La$_4$Bi$_2$PN$_2$ (C2/m) by ML-r²SCAN => incompressibility 38.0 GPa
amorphous Ta51Te35La9Nb5 oxide by ML-r²SCAN+rVV10 (remark: a learned potential made the glass) => Young's modulus E 69 GPa
SrRh$_6$As$_6$ (Immm) by ML-r²SCAN => Drude plasma energy ħΩ_p 3.04 eV
amorphous Si–Sr–Al–O–N (20.3 at.% Si, 12.7 at.% Sr, 9.3 at.% Al, 38.7 at.% O and 19 at.% N) by ML-r²SCAN with HSE06's shift (remark: a learned potential made the glass; this method failed a lab check) => predicted band gap energy by the Tauc method 4.86 eV